Surrogate-model predictions

| crystal | space group | system | theory | binding energy (positive if they attract) (Fermi level at the valence band's top) [eV] |
|---|---|---|---|---|
| α-alumina | R-3c, No. 167 | (Sc_Al–N_i) defect complex | ML-HSE06 | 0.17 |